Read every value below as a machine-learned estimate of what the stated method would give, not as a calculation or measurement. Some random noise has been added.

For a film of Ni(001) on Mg-ended KMgF3(001) (cubic perovskite structure) with a sheet density of 6.4e14 B atoms per cm² at the interface (remark: this method failed a lab check: a work of adhesion's change between two substrates), we find the ML-r2SCAN+rVV10 interfacial work of separation (both surfaces relaxed, impurity retained by the one that binds it more strongly) to be 0.6 J/m2.
The ML-r2SCAN+rVV10 prediction for the impurity-modified work of separation of a film of Ru(0001) on BaO-ended BaZrO3(001) (cubic perovskite structure) with Cr at an areal density of 5.7 nm^-2 at the interface (remark: this method failed a lab check: a work of adhesion's change between two substrates) is 2.10 J/m².
At the ML-r2SCAN level, the work of separation after relaxation for Zr-ended ZrB2(0001) (aluminium diboride structure) coated with Ag(111), with S at 8.2 atoms per nm² at the boundary (remark: not checked against measurements) is 0.5 J/m².
The work of separation (relaxed, with the impurity staying on whichever surface gives the lower energy) that ML-r2SCAN assigns to the Ag(111)/delafossite-type PtCoO2(01-12) boundary decorated with 2.3 atoms of B per square nanometre (remark: not checked against measurements) is about 1.0 J/m2.
